Machine-learning estimates, not calculations

ML-predicted r2SCAN+rVV10 predicts that Fm-3m Cu(110) on P6/mmm HfB2(10-11) has a separation work of 3.4 J m⁻².
ML-predicted r2SCAN+rVV10 predicts that Pm-3m TlCl(110) on a Pmc21 AlGaN2(100) [wurtzite (11-20)] substrate has a separation work of 0.6 J m⁻².
ML-predicted r2SCAN+rVV10 predicts that P63/mmc Tb(10-10) on an Im-3m K(110) substrate has a separation work of 0.5 J m⁻².
ML-predicted r2SCAN+rVV10 gives P-421c Pd4Se(100) on an Im-3m V(110) substrate a separation work of 4.9 J m⁻².